Approximate values from a learned model.

| compound | space group | theory | remark | result |
|---|---|---|---|---|
| monoclinic YTaO4(001) covered by body-centered tetragonal In(001) | - | ML-r2SCAN+rVV10 with HSE06 band edges | this method failed a lab check | electron barrier 0.85 eV |
| ML ZrSe2 supported on PtTe | - | ML-r2SCAN+rVV10 with HSE06 band edges | this method failed a lab check | electron barrier 0.24 eV |
| K2Cu2GeSe4 | Ibam | ML-r2SCAN+rVV10 | - | mean lattice thermal conductivity with one isotope of each element at 300 K by the Boltzmann equation in r2SCAN 0.79 W/(m K) |
| orthorhombic Zr2Ga3Zn3 | Pmmm | ML-r²SCAN | - | plasma frequency 5.40 eV |